These calculated values have been blurred a little, so none is exact

When La in place of one Zr atom next to a Mg atom occupying a Zr site in monoclinic ZrO2 is calculated with approximate HSE06 (remark: the host may rearrange around La_Zr–Mg_Zr(+1); a lower state of La_Zr–Mg_Zr(+1) may be missing; the host may rearrange around Mg_Zr(+1)), the reaction energy gain for La_Zr(0) + Mg_Zr(+1) → La_Zr–Mg_Zr(+1) is 0.78 eV.
When Sr substituting for Hf next to Ta at a Hf site in HfO2 (Pca21) is calculated with approximate HSE06, the energy gain upon Sr_Hf(-2) + Ta_Hf(0) → Sr_Hf–Ta_Hf(-2) is 0.2 eV.
We ran approximate HSE06 on As substituting for N paired with Be in place of one Ga atom in wurtzite GaN (P63mc) (remark: As_N–Be_Ga can rearrange into a lower defect) and found that its binding energy of the +1 complex is 2.1 eV.
When the Al_Si-P_Si pair in 4H-SiC is calculated with approximate HSE06, the binding energy at E_F = mid-gap is 0.56 eV.